Surrogate-model predictions

wurtzite AlN (P63mc), Hf_{Al}–P_{N} by estimated HSE06 → pairing energy ((Hf_{Al}-P_{N})′ from Hf_{Al}′ + P_{N}×, positive if bound) 0.55 eV
β-Ga2O3 (C2/m), Mg on Ga's site next to interstitial C by ML-HSE06 (remark: shallow levels aren't counted) → charge-state transition level (+2/+1) referenced to the VBM 0.36 eV
m-O2Zr, Sb_{Zr}–Zr_{i} by ML-HSE06 (remark: shallow levels aren't counted) → charge-state transition level (+3/+2) under the CBM 2.1 eV
GaInO4Zn (P2/m), Ga_{Zn}–Sc_{In}, ordered alloy by estimated HSE06 → pairing energy ((Ga_{Zn}-Sc_{In})• from Ga_{Zn}• + Sc_{In}×, positive if bound) 0.03 eV